Calculated results with some random noise added

compound & case & theory & remark & result \\
\hline
alpha-Al$_{2}$O$_{3}$ & Ga atom occupying an Al lattice site next to a La atom occupying an Al lattice site & approximate HSE06 & - & binding energy (positive if they attract) (Ga_Al(0) + La_Al(+2) → Ga_Al–La_Al(+2)) -0.22 eV \\
wurtzite GaN & As atom occupying a N lattice site next to a Ca atom occupying a Ga lattice site & approximate HSE06 & As_N–Ca_Ga(+4) can rearrange into a lower defect; As_N–Ca_Ga(+4) may not be converged; As_N–Ca_Ga can rearrange into a lower defect; the host may rearrange around As_N–Ca_Ga(+4) & binding energy (positive if they attract) (As_N(+1) + Ca_Ga(+1) + 2 h⁺ → As_N–Ca_Ga(+4)) 1.75 eV \\